Estimates, from a fitted model

Columns: ML-estimated band gap [eV]; ML-estimated melting point [K]; ML-estimated formation enthalpy [eV/atom]; ML-estimated volume modulus [GPa]
K0.05Ag0.95Zn2InTe4 1.23 1100 -0.44 39.7
strontium indium selenide (SrIn2Se4) 2.38 1200 -1.14 32.5
cesium lead tin iodide (CsPb0.72Sn0.28I3) 1.43 790 -1.06 13.5
lanthanum yttrium hydride (La0.82Y0.18H3) 2.07 1300 -0.61 68
titanium aluminum bromide (TiAl2Br8) 2.90 560 -1.35 9.6
Sn0.18Ge0.82O2 4.30 1500 -1.96 224
Al2Ag2Te3S 2.34 1100 -0.54 49.0
Ce2(MoO4)3 2.58 1500 -2.65 57